Properties predicted by machine learning for real and hypothetical materials (not first-principles results).

We ran ML-r2SCAN+rVV10 on triclinic C$_5$H$_4$Br$_2$O$_3$S$_2$ (space group P-1) and found that its hole mass is 4.1 m_e.

We ran ML-HSE06 with spin-orbit coupling where it matters, averaged at 300 K on HgZn2SbI3 (space group Pmm2) (carriers: both) and found that its mean hole mass in HSE06 is 0.276 mₑ.